## zirconium (Zr) (P63/mmc), dilute limit of Pt doping
ML-r²SCAN results
solution enthalpy referenced to the pure solute element: -1.28 eV

## non-crystalline Si8Sb12Se51S29 (at.%)
ML-HSE results
remark: a learned potential made the glass
predicted E_g excluding tail states: 2.10 eV

## RbF (Fm-3m)
ML-r²SCAN+rVV10 results
remark: without LO-TO splitting
top zone-centre optical mode: 156 cm⁻¹

## NH4Yb4F13 (I-4)
ML-r²SCAN results
hole effective mass: 24.4 m0

## KBi4O2N3 (R-3m)
ML-r²SCAN+rVV10 results
incompressibility: 52 GPa

## tetragonal PbF4 (001)/tetragonal KN3 (001) heterojunction
ML-r²SCAN+rVV10 with HSE06 band edges results
barrier height for holes going from PbF4 to KN3: -3.19 eV

## Ag3Mn(NO3)F6 (P1)
ML-HSE results
predicted energy band gap: 2.59 eV

## TiNi on top of β-Ga2O3 (010)
ML-r²SCAN with HSE06 band edges results
remark: this method failed a lab check
n-type Schottky barrier: 0.12 eV

## NbV5C6 (C2/m)
ML-r²SCAN results
shear elastic modulus: 219 GPa

## sodium indate (NaInO2) (I41/amd), neutral vacancy on the sodium sublattice, Na-rich
ML-r²SCAN results
E_form: 4.22 eV

## non-crystalline C18H25N17Si40 (2.388 g/cm3)
ML-r²SCAN+rVV10 results
remark: a learned potential made the glass
tensile modulus: 158 GPa

## PtCu (Cmcm), (010) surface
ML-RPBE results
RPBE-calculated adsorption energy E_ads for CO: -1.38 eV

## MoAl5 on top of SiGe (110)
ML-r²SCAN results
interfacial energy σ: 1.15 J/m²

## CaLaMnTaO6 (Pc), temperature: 300
ML-r²SCAN results
Tr(κ_L)/3 of the isotopically pure material at 300 K (BTE, r2SCAN functional): 2.96 W/m·K

## Ba3SbAs (P63/mmc), single Ba ↔ Sb site swap, charge: 0
ML-r²SCAN+rVV10 results
formation energy of a close antisite pair: 5.26 eV

## non-crystalline HfO2–Al2O3–SiO2 (73.7 mol% HfO2, 17 mol% Al2O3, 9.4 mol% SiO2)
ML-r²SCAN+rVV10 results
remark: a learned potential made the glass
density: 7.46 g/cm³

## Sr2MgBiSb (Cmc21), bismuth-site iron
ML-r²SCAN+rVV10 with HSE06 band edges results
remark: further charges may be stable
(-/0) CTL above the VBM: 0.63 eV

## non-crystalline Ge34As24Se42 (at.%)
ML-r²SCAN results
remark: a learned potential made the glass
static dielectric constant: 14.6

## LaAgBC (P4/nmm)
ML-r²SCAN results
plasma frequency ω_p: 4.30 eV

## amorphous Si45Mg41Al14 oxide
ML-r²SCAN results
remark: a learned potential made the glass
energy of formation: -2.95 eV/atom

## GaSb0.9375As0.0625/Ga0.8125Al0.1875Sb heterojunction on a (001) InAs substrate
ML-HSE06 with spin–orbit coupling results
remark: this method failed a lab check
barrier height for electrons going from GaAs0.0625Sb0.9375 to Al0.1875Ga0.8125Sb: 0.22 eV

## tetragonal BaWO4 (001)/tetragonal ZrO2 (001) interface
ML-r²SCAN+rVV10 results
remark: this method failed a lab check
ideal work of separation: 1.39 J/m²

## largely disordered Ti3Zr–a-HfO2 interface
ML-r²SCAN results
remark: a learned potential made the glass
unrelaxed work of separation: 4.37 J/m²

## non-crystalline Y26Ge26Te20Se28 (at.%)
ML-r²SCAN with HSE06's shift results
remark: a learned potential made the glass; this method failed a lab check
predicted optical band gap E_g from the Tauc plot: 1.36 eV